Calculated results with some random noise added

Al migration by the interstitial mechanism in La2O3 (space group P-3m1) (hexagonal, charge +1) was studied in approximate HSE06 (remark: The lowest form's or the saddle's largest moves, in the smaller cell and then in HSE06, add up to over 0.8 Å, so HSE06's value is less sure), where its rate-limiting migration barrier (within the (0 0 1) plane) equals 1.02 eV. Within approximate r2SCAN, Hf in interstitial configuration with charge +2 in germanium (unpaired electrons: 2) is found to have a migration barrier (in all three dimensions) of 0.67 eV. Within approximate r2SCAN, vacancy-assisted diffusion of substitutional vanadium on tantalum sites in WC-type TaN is found to have a migration barrier in the (0 0 1) plane of 2.95 eV. Interstitial As in the -1 charge state in ZrSiO4 (space group I41/amd) (zircon-type) was studied in approximate HSE06, where its migration barrier (along [0 0 1]) equals 0.71 eV. Pt(i) with charge +2 in HfZrO4 (ordered ferroelectric) was studied in approximate r2SCAN, where its migration enthalpy (along [1 0 0]) equals 2.35 eV. Within approximate r2SCAN, the +3 state of substitutional F on the N sublattice diffusing with a N vacancy in wurtzite GaN (remark: The guest and the vacancy have formal charges of one sign, so they may repel, and be kept together only by the definition) is found to have a hopping barrier for long-range diffusion (within the (0 0 1) plane) of 3.39 eV. Within approximate r2SCAN, the interstitial Ti atom, q = +2 in ZrO2 (monoclinic) (remark: If the spin changes on the way, to 2 unpaired electrons, the barrier in HSE06 could be as low as 2.35 eV) is found to have a migration energy (along [1 0 1]) of 2.71 eV. Interstitial Mo atoms, q = +2 in HfO2 (space group P21/c) (monoclinic, unpaired electrons: 2) was studied in approximate HSE06, where its migration barrier (along [1 0 1]) equals 3.47 eV. Mn on interstitial sites in charge state 0 in BN (space group F-43m) (zinc-blende, unpaired electrons: 1) was studied in approximate HSE06 (remark: If the spin changes on the way, to 3 unpaired electrons, the barrier in r2SCAN could be as low as 1.60 eV; If the spin changes on the way, to 3 unpaired electrons, the barrier in HSE06 could be as low as 1.38 eV), where its long-range migration barrier (in all three dimensions) equals 1.88 eV. Al on interstitial sites in charge state +3 in rutile GeO2 was studied in approximate HSE06, where its migration barrier (along [0 0 1]) equals 0.7 eV. Within approximate r2SCAN, the interstitial Au atom in the -1 charge state in Y2O3 (bixbyite) is found to have a long-range migration barrier (in all three dimensions) of 1.76 eV. Within approximate HSE06, vacancy-mediated La_Al (V_Al partner) carrying total charge -3 in AlN (wurtzite) is found to have a migration barrier (within the (0 0 1) plane) of 2.9 eV. Within approximate r2SCAN, interstitial Cl diffusion in SrTiO3 (space group I4/mcm) (tetragonal, charge -1) is found to have an activation energy for migration (in all three dimensions) of 2.24 eV. Within approximate HSE06, the +1 state of interstitial P atoms in GaSb (space group F-43m) (zinc-blende) is found to have a long-range migration barrier (in all three dimensions) of 1.1 eV. Interstitially diffusing Pt in the 0 charge state in ZnS (space group F-43m) (zinc-blende) was studied in approximate r2SCAN, where its kinetic barrier to long-range diffusion (in all three dimensions) equals 1.65 eV. Interstitial Ag diffusion in C (space group Fd-3m) (diamond-cubic, charge +1) was studied in approximate r2SCAN, where its migration enthalpy (in all three dimensions) equals 3.87 eV.